## (101̄)-oriented MoFe₂Pt₈ surface (space group C2/m, monoclinic)
ML-DFT-r2SCAN results
work function: 5.0 eV

## SrLuYO₄ (space group P6̄, hexagonal)
ML-r2SCANh results
static permittivity: 19

## Ba₂Mg₂GeTe₂ (space group I4̄, tetragonal)
ML-DFT-HSE06 results
predicted band gap: 1.3 eV

## Mg₃Th₂Ti₁₈ (space group Fd3̄m, cubic)
ML-DFT-r2SCAN results
mean linear thermal expansion at 300 K: 9 ppm/K